Properties predicted by machine learning (not simulated directly)

Calculations on an YCuS$_{2}$(100) (Pnma)/Ca$_{2}$Ta$_{2}$O$_{7}$(110) (Fd-3m) stack with ML-r2SCAN+rVV10 with HSE06 band edges yield a band offset VBM(YCuS$_{2}$) − VBM(Ca$_{2}$Ta$_{2}$O$_{7}$) of 1.22 eV. With ML-r2SCAN+rVV10 with HSE06 band edges, we obtain for a Rb$_{2}$PtS$_{2}$(001) (Immm)/La$_{2}$Si$_{2}$O$_{7}$(011) (P2$_{1}$/c) stack, lattice match 2 a band offset VBM(Rb$_{2}$PtS$_{2}$) − VBM(La$_{2}$Si$_{2}$O$_{7}$) of 2.22 eV.